Q: What does ML-r2SCAN+rVV10 with HSE06 band edges give for the Zr3Te(110) (I-4)/BaZnO2(0001) (P3_121) interface, coincidence cell 2 (remark: this method failed a lab check)?
A: The electron barrier is 0.35 eV.

Q: What does ML-r2SCAN+D4 give for InCdSiO4F in P2_1?
A: The bulk modulus is 121 GPa.